Rough figures, taken from calculations and perturbed at random.

For N on O's site next to a vacancy of O in rhombohedral LaAlO3 (R-3c) (remark: N_O–v_O(+5) may not be converged), the transition level above valence band (+5/+3) at the approximate PBE0 level of theory is 1.42 eV.
The transition level above valence band (+5/+3) that approximate PBE0 assigns to N on O's site next to Zr on In's site in bixbyite In2O3 (Ia-3) (remark: N_O–Zr_In(+5) may not be converged; N_O–Zr_In(+3) has rearranged away from the named sites) is about 1.02 eV.
The approximate DFT-r2SCAN number for the transition level above valence band (+1/0) of the Zn_Ga–F_O complex in beta-gallium sesquioxide (C2/m) is about -0.04 eV.
Turning to Cl on O's site next to F on O's site in alpha-Al2O3 (R-3c), the approximate DFT-r2SCAN transition level above valence band (0/-2) amounts to 6.74 eV.
System: Be on Ga's site next to interstitial Ga in beta-Ga2O3 (C2/m) (remark: Be_Ga–Ga_i(+2) has rearranged away from the named sites; the host may rearrange around Be_Ga–Ga_i(0); at or just beyond a band edge in HSE06); functional: approximate DFT-HSE06; transition level above valence band (+2/0): about 4.34 eV.
The approximate DFT-r2SCAN functional places the transition level above valence band (+2/+1) for the Sn_Si–N_O complex in quartz (silicon(IV) oxide) (P3_221) (remark: the host may rearrange around N_O–Sn_Si(+2)) at -0.4 eV.
We consider the H_i–O_N complex in wurtzite gallium mononitride, for which the approximate DFT-r2SCAN transition level above valence band (+2/0) is about 1.6 eV.
